# Estimates from a network trained on simulations for materials that may not exist

tetragonal ordered Al1.5Ga1.5SnGe (I4/m, #87) by ML-DFT (r2SCAN) => V/N 22 Å3/atom
orthorhombic Ir5Cs2O10 (Amm2, #38) by ML-DFT (r2SCAN) => V/N 17 Å3/atom
Mo3AlC3 (Cmcm) by ML-DFT (r2SCAN) => V/N 11 Å3/atom
CsKAtIF4 (Cm) by ML-DFT (r2SCAN) => V/N 28 Å3/atom